At the ML-r2SCAN meta-GGA level, Y4MgRuZn2 in Amm2 shows a predicted bandgap of 0.0 eV. At the ML-r2SCAN meta-GGA level, Fe2Al3 in P-3m1 shows an average linear thermal expansion coefficient at room temperature of 11 ppm/K. According to ML-r²SCAN+rVV10, monolayer Sb2Te3 on Td-WTe2 has an ideal work of separation (unrelaxed) of 0.3 J m⁻². According to ML-r²SCAN with HSE06 band edges, La at the Ba position in BaMg5As4 in P-3m1 (remark: further charges may be stable) has a (0/+) charge transition level above the VBM of 1.4 eV. At the ML-r2SCAN meta-GGA level, glassy Si22.2Al10.5Lu7.7O35.8N23.9 (remark: a learned potential made the glass) shows a total dielectric constant (electronic + ionic) of 9. According to ML-r²SCAN+rVV10, Im-3m Na(100) on P4/mmm CuAu(110) (remark: this method failed a lab check) has a work of separation per unit area of 1.5 J m⁻². At the ML-r²SCAN+rVV10 level, Na2S(111) with a SiGe(110) overlayer (remark: this method failed a lab check) shows a work of separation per unit area of 0.3 J m⁻². At the ML-r²SCAN+rVV10 level, glassy Hf21.5Nb10.1O68.4 (remark: a learned potential made the glass) shows a mass per unit volume of 7.7 g/cm3. At the ML-HSE06 hybrid DFT level, chromium sulfide chloride in Pmmn shows a predicted bandgap of 1.6 eV. At the ML-r2SCAN meta-GGA level, HfIrSi in P-62m shows a Drude plasma frequency of 3.2 eV. At the ML-r²SCAN on a learned potential's paths level, Ga migration by the vacancy mechanism in GaAl2P3 in Cc (charge: 2, path: the easiest) shows a migration energy of 1.8 eV. At the ML-r2SCAN meta-GGA level, amorphous K17S63Te20 (remark: a learned potential made the glass) shows a total dielectric constant (electronic + ionic) of 12. At the ML-r2SCAN meta-GGA level, ZrTa9Ti2 in C2/m shows a Drude plasma frequency of 4.5 eV. According to ML-HSE06 hybrid DFT, glassy Ge24.4La15O39.4N21.2 (remark: a learned potential made the glass) has a predicted band gap Eg including band-tail states of 3.8 eV. According to ML-DD-RSH-CAM with spin-orbit coupling, SbPdClF5 in C2/c has a predicted bandgap of 4.0 eV. According to ML-r2SCAN meta-GGA, the Nb3Sn/CdS(10-10) interface has an interface energy of 0.3 J m⁻². According to ML-HSE06 hybrid DFT, Sr2Nb3AlP2O16 in P-1 has a predicted bandgap of 4.7 eV. At the ML-r2SCAN meta-GGA level, YHo6InO4 in Cc shows a bulk resistivity at room temperature of 96 μΩ·cm. At the ML model of the study of adsorption in HSE06+D4 (starting from r²SCAN's structures) level, the (011) surface of SrCuAl in Immm shows a CO adsorption energy (HSE06+D4) of -1.5 eV. At the ML-vdW-DF-cx level, MnMg in P4/mmm shows a predicted bandgap of 0.0 eV. At the ML-r2SCAN meta-GGA level, glassy Ga26.4Al13.6O60 (remark: a learned potential made the glass) shows a ΔEf of -2.5 eV atom⁻¹. At the ML-r²SCAN+rVV10 level, Sr6Mg2GaPt3 in R3m shows a modulus of rigidity of 11 GPa. At the ML-r²SCAN with HSE06's shift level, glassy Hf20.3Nb6.7Ga6.3O66.7 (remark: a learned potential made the glass; this method failed a lab check) shows a predicted optical band gap Eg from the Tauc plot of 4.4 eV. At the ML-r²SCAN+rVV10 level, BL Th3S2 (remark: this method failed a lab check) shows a separation energy per unit area of 0.40 J m⁻².